Output of a DFT surrogate for real and hypothetical materials

| Compound | Symmetry | Functional | σ_abs/V for a small spherical nanoparticle in water at λ = 400–700 nm [μm²/μm³] |
|---|---|---|---|
| tetragonal Ta2WAu | P4/nmm | ML-r2SCAN meta-GGA | 11 |
| orthorhombic Sr4Au3In | Pmm2 | ML-r2SCAN meta-GGA | 38 |
| LaNi2Mg | P63/mmc | ML-r2SCAN meta-GGA | 18 |
| Sc6GeAs2Te3 | C2/m | ML-r2SCAN meta-GGA | 13 |
| La4CoRu3Si4 | P-4m2 | ML-r2SCAN meta-GGA | 15 |
| orthorhombic CaMgAuAl | Amm2 | ML-r2SCAN meta-GGA | 17 |
| orthorhombic Ba2AsTeSe2 | Cmc21 | ML-r2SCAN meta-GGA | 11 |
| tetragonal ScRu2IrB | P4/mmm | ML-r2SCAN meta-GGA | 7.4 |
| monoclinic Ho3Cu4Al2 | C2/m | ML-r2SCAN meta-GGA | 27 |
| BiSbP | Cm | ML-r2SCAN+rVV10 | 8.2 |
| orthorhombic La2Pt9Zn16 | Immm | ML-r2SCAN meta-GGA | 21 |
| ScTcSe4 | Cm | ML-r2SCAN+rVV10 | 10 |
| Ta3V2Ni18Pt | P4/mmm | ML-r2SCAN meta-GGA | 8.7 |
| cubic WNi4Rh | F-43m | ML-r2SCAN meta-GGA | 8.7 |
| triclinic Th3Ti7Al44Ga14 | P-1 | ML-r2SCAN meta-GGA | 8.8 |
| monoclinic La2Sc3Ni5 | P21/m | ML-r2SCAN meta-GGA | 16 |
| orthorhombic Sc2ZrCd5 | Pbam | ML-r2SCAN meta-GGA | 20 |
| triclinic ZrIn2Ga8PtRh | P-1 | ML-r2SCAN meta-GGA | 11 |
| hexagonal Mn2AlInIr2Ru2 | P63mc | ML-r2SCAN meta-GGA | 11 |
| monoclinic LiNb3In12 | C2 | ML-r2SCAN meta-GGA | 10 |
| tetragonal HfNb4Mn5 | P4/mmm | ML-r2SCAN meta-GGA | 6.9 |
| SrLa2Al2 | P4/mbm | ML-r2SCAN meta-GGA | 26 |
| monoclinic Sr2CuP2 | C2/m | ML-r2SCAN+rVV10 | 10 |
| monoclinic HfPa9Al3Ge | P2/m | ML-r2SCAN meta-GGA | 12 |